crystal  space group  case  theory  remark  (0/−1) charge transition level above the VBM [eV]
In5 Se8 Tl1  P-42m  Se_In center  ML-r2SCAN+rVV10 with HSE06 band edges  further charges may be stable  0.7
Ag1 Al1 Cd2 S4  I-42m  Ag_Cd center  ML-hybrid DFT (HSE06)  further charges may be stable  0.6
Ge3N4  P63/m  C on N's site  ML-hybrid DFT (HSE06)  further charges may be stable  2.0
As2 Hf2 Ir1 Rh1  Pm  N_As center  ML-hybrid DFT (HSE06)  further charges may be stable  0.3
Al1 P1 Se1 Zn1  R3m  Ge_P center  ML-DD-RSH-CAM  further charges may be stable  1.1
Fe1 N25 Si18 Sr3  Pm-3  N_i center  ML-r2SCAN with HSE06 band edges  further charges may be stable  1.7
Bi4 O12 Zr3  P1  V_O center  ML-hybrid DFT (HSE06)  further charges may be stable  3.4
Mg3Se2S  Cc  Li on Mg's site  ML-hybrid DFT (HSE06)  further charges may be stable  0.8
Cr3 N21 Si2 Sr8 U6  C2/c  As_Cr center  ML-r2SCAN with HSE06 band edges  further charges may be stable  1.1
Cu2InGaS4  I-4  S vacancy  ML-DD-RSH-CAM  further charges may be stable  2.3
Ba1 Na1 Se3 Y1  Cmcm  Rh_Y center  ML-r2SCAN+rVV10 with HSE06 band edges  further charges may be stable  1.2
Al4TiO8  C2/m  Nb on Ti's site  ML-hybrid DFT (HSE06)  further charges may be stable  4.4
MgAlVS4  Imma  Mg vacancy  ML-r2SCAN with HSE06 band edges  further charges may be stable  0.7
Na1 S8 V5  Cm  Vac_V center  ML-r2SCAN with HSE06 band edges  further charges may be stable  0.4
In1 Li1 S2  Pna21  Li_In center  ML-hybrid DFT (HSE06)  further charges may be stable  1.1
GeGa2Te3  C2/m  Te vacancy  ML-r2SCAN+rVV10 with HSE06 band edges  further charges may be stable  0.8
Mg1 S1  R3m  Ta_Mg center  ML-r2SCAN with HSE06 band edges  further charges may be stable  4.2
SrBe2N2  I4/mcm  Li on Be's site  ML-hybrid DFT (HSE06)  further charges may be stable  0.8
Hg1 S2 Zn1  Pmn21  Ga_Hg center  ML-r2SCAN with HSE06 band edges  further charges may be stable  1.7
Mg1 N2 Si1  I-42d  V_Si center  ML-r2SCAN with HSE06 band edges  further charges may be stable  2.7
Cu1 In2 Na1 S4  I-42m  Cu_In center  ML-DD-RSH-CAM  further charges may be stable  1.3
Cd1 S4 Zn3  P-43m  In_Zn center  ML-r2SCAN with HSE06 band edges  further charges may be stable  2.9
As1 Ba1 Se3  P21/c  Cl_Se center  ML-r2SCAN+rVV10 with HSE06 band edges  further charges may be stable  1.2
La2 O7 Zr2  C2/m  Nb_Zr center  ML-r2SCAN with HSE06 band edges  further charges may be stable  5.2
Ag1 Ba2 Sb1  Fm-3m  Si_Sb center  ML-hybrid DFT (HSE06)  further charges may be stable  0.0
O3 Y2  P-3m1  Zr_Y center  ML-r2SCAN with HSE06 band edges  further charges may be stable  5.3
In3 Mg2 Mn1 S8  C2/m  V_Mg center  ML-r2SCAN+rVV10 with HSE06 band edges  further charges may be stable  0.5
HfO2  P21/c  Zr on Hf's site  ML-r2SCAN with HSE06 band edges  further charges may be stable  5.5
As1 Ga1  F-43m  N_As center  ML-r2SCAN+rVV10 with HSE06 band edges  further charges may be stable  1.4
Ge  P63/mmc  Al_Ge center  ML-hybrid DFT (HSE06)  further charges may be stable  0.0
Ag1 Ba1 Se3 Y1  Cmcm  Br_Se center  ML-r2SCAN+rVV10 with HSE06 band edges  further charges may be stable  2.2
Mg1 O6 Pd1 W1  P312  Co_Mg center  ML-DD-RSH-CAM  further charges may be stable  3.6